Machine-learning estimates, not calculations

When Pnnm CrB4(001) on Pmmn RuB2(001) is calculated with ML-estimated r2SCAN+rVV10, the interfacial work of separation is 4.7 J/m².

We ran ML-estimated r2SCAN+rVV10 on rhombohedral Th3N4(01-15) on a cubic PbS(111) substrate and found that its interfacial work of separation is 0.4 J/m².

We ran ML-estimated r2SCAN+rVV10 on cubic Nb3Sn(110) on a hexagonal WB2(0001) substrate and found that its interfacial work of separation is 4.9 J/m².

We ran ML-estimated r2SCAN+rVV10 on cubic BeSe(110) on an orthorhombic InPO4(011) substrate and found that its interfacial work of separation is 1.3 J/m².